Machine-learning estimates, not calculations

We ran ML-HSE06 on C on N's site next to Sn on Al's site in wurtzite AlN (remark: shallow levels aren't counted) and found that its +1/0 ionization level above the VBM is 0.91 eV.
We ran ML-predicted HSE06 on a complex of an extra, interstitial H atom and a Ni interstitial in α-Al2O3 and found that its binding energy associated with H_i(+1) + Ni_i(+2) → H_i–Ni_i(+3) is -0.56 eV.
We ran ML-predicted HSE06 on the Si_C substitutional defect in the first coordination shell of Pd occupying one C site in 4H-SiC (remark: shallow levels aren't counted) and found that its thermodynamic charge transition level (+1/0) from the valence band is 1.43 eV.
When a missing O atom paired with an extra, interstitial Be atom in α-quartz SiO2 is calculated with estimated HSE06, the binding energy (attraction positive) for v_O(0) + Be_i(0) → v_O–Be_i(0) is 0.42 eV.
When the Al_In-Be_In complex in InGaZnO4 (space group P2/m) (an ordered alloy) is calculated with surrogate HSE06, the binding energy (positive if they attract) (Al_In(0) + Be_In(-1) → Al_In–Be_In(-1)) is 0.01 eV.
When the Zr_Ge-V_Ge pair in rutile GeO2 is calculated with estimated HSE06, the binding energy (attraction positive) for Zr_Ge(0) + v_Ge(-4) → Zr_Ge–v_Ge(-4) is 0.73 eV.
We ran surrogate HSE06 on one H atom in an interstitial position directly beside interstitial Ni in diamond cubic Si and found that its binding energy with the Fermi level at mid-gap is 0.26 eV.
When substitutional I on the O site and As substituting for O on neighbouring sites in beta-Ga2O3 (space group C2/m) is calculated with estimated HSE06, the energy lowering upon pairing, As_O(-1) + I_O(+1) → As_O–I_O(0) is 0.6 eV.
We ran surrogate HSE06 on a complex of the Nb-on-Hf substitution and As on the Hf sublattice at nearest-neighbour separation in monoclinic HfO2 and found that its fixed-charge binding energy for As_Hf(-2) + Nb_Hf(-1) → As_Hf–Nb_Hf(-3) is 0.1 eV.
When a single O vacancy next to C at a site normally held by O in wurtzite ZnO (space group P63mc) is calculated with ML-HSE06, the complex binding energy for total charge +2 is 0.29 eV.
We ran ML-predicted HSE06 on the Se_N-Zn_Ga pair in wurtzite GaN (space group P63mc) (remark: shallow levels aren't counted) and found that its location of ε(+1/0) above the valence band edge is 0.02 eV.
When a nearest-neighbor pair of gallium replacing a germanium atom and beryllium substituting for germanium in alpha-Ge is calculated with estimated HSE06, the complex binding energy, Be_Ge(-2) + Ga_Ge(-1) → Be_Ge–Ga_Ge(-3) is -0.84 eV.
We ran estimated HSE06 on a complex of a Mn atom occupying a C site and a P atom occupying a C site in cubic diamond (C) and found that its neutral binding energy is 1.5 eV.
We ran estimated HSE06 on substitutional Li on the Ti site adjacent to In at a site normally held by Ti in tetragonal SrTiO3 (space group I4/mcm) and found that its pair binding energy (In_Ti(-1) + Li_Ti(-1) → In_Ti–Li_Ti(-2)) is 0 eV.
We ran surrogate HSE06 on Y on Zn's site next to interstitial C in zinc-blende ZnS (space group F-43m) and found that its binding energy for Y_Zn(+1) + C_i(+1) → Y_Zn–C_i(+2) is 0.02 eV.
When the first-neighbour pair formed by a vacancy left by a missing B atom and the F-on-N substitution in bulk hexagonal BN is calculated with ML-HSE06 (remark: shallow levels aren't counted), the -1/-2 thermodynamic level below the CBM is 0.92 eV.
We ran ML-predicted HSE06 on an extra, interstitial Cr atom beside the Sc vacancy in bixbyite Sc2O3 and found that its binding energy (positive if they attract) (Fermi level at mid-gap) is 3.72 eV.
We ran ML-predicted HSE06 on interstitial Br in the -1 charge state in YF3 (space group Pnma) (orthorhombic) and found that its migration barrier is 0.89 eV.
We ran estimated HSE06 on Ti substituting for Al beside Li replacing an Al atom in zinc-blende AlAs (space group F-43m) and found that its energy lowering upon pairing, Li_Al(-2) + Ti_Al(0) → Li_Al–Ti_Al(-2) is 0.11 eV.
We ran ML-predicted HSE06 on the Al_Zr-Cu_Hf pair in Hf0.5Zr0.5O2 in hafnia's polar orthorhombic form, with Hf and Zr in alternate (001) planes (remark: shallow levels aren't counted) and found that its -2/-3 thermodynamic level (from VBM) is 2.08 eV.
We ran ML-estimated HSE06 on Fe at a Si site paired with a N interstitial in zircon, ZrSiO4 and found that its binding energy of the neutral pair is 2.1 eV.
We ran ML-HSE06 on substitutional Zr on the Ga site immediately neighbouring an extra Fe atom between lattice sites in In0.5Ga0.5As, with In and Ga in alternate (001) planes (the real alloy is mostly random) and found that its pair binding energy (Zr_Ga(+1) + Fe_i(0) → Zr_Ga–Fe_i(+1)) is 0.15 eV.
We ran surrogate HSE06 on the O vacancy paired with interstitial Ni in hexagonal La2O3 and found that its complex binding energy for total charge 0 is 0.62 eV.
When substitutional C on the N site in the first coordination shell of the As_O substitutional defect in Si2N2O (space group Cmc21) is calculated with surrogate HSE06 (remark: shallow levels aren't counted), the ε(+1/0) referenced to the valence band edge is 1.53 eV.
When a Cl_i interstitial paired with a H interstitial in zinc-blende InP is calculated with ML-estimated HSE06, the energy lowering upon pairing, Cl_i(+1) + H_i(+1) → Cl_i–H_i(+2) is 0.05 eV.
When Cl at an O site beside Be in place of one Hf atom in hafnon (HfSiO4) is calculated with ML-estimated HSE06 (remark: shallow levels aren't counted), the +2/+1 ionization level above the VBM is 0.27 eV.
We ran ML-HSE06 on a complex of N at a site normally held by Sb and substitutional Fe on the Ga site at nearest-neighbour separation in zinc-blende GaSb and found that its charge-conserving binding energy for Fe_Ga(-1) + N_Sb(0) → Fe_Ga–N_Sb(-1) is 0.35 eV.
When a complex of beryllium in place of one gallium atom and an oxygen atom at an interstitial site in zinc-blende GaAs is calculated with estimated HSE06, the defect-pair binding energy for Be_Ga(-1) + O_i(0) → Be_Ga–O_i(-1) is 0.35 eV.
When the Mg_W-Ti_W pair in bulk 2H-WSe2 is calculated with estimated HSE06, the binding energy (Fermi level at the valence band's top) is 0.66 eV.
We ran ML-HSE06 on the Pt_Si-Sn_Ge pair in SiGe, ordered as zinc blende (the real alloy is random) (remark: shallow levels aren't counted) and found that its 0/-1 thermodynamic level below the CBM is 0.49 eV.
When a lanthanum atom occupying a molybdenum site paired with a P_S substitution in 2H-MoS2 (space group P63/mmc) is calculated with ML-HSE06, the binding energy with the Fermi level at the conduction band's bottom is -0.59 eV.
When W on Zr's site next to interstitial Cr in monoclinic ZrO2 is calculated with surrogate HSE06, the binding energy for E_F pinned at the host's own trapped hole's level is -0.93 eV.